Rough figures, taken from calculations and perturbed at random

Task: estimate the approximate hybrid DFT (HSE06) result for Ni migration by the interstitial mechanism in La2O3 [P-3m1] (hexagonal, charge 0).
Answer: energy barrier for migration within the (0 0 1) plane 0.58 eV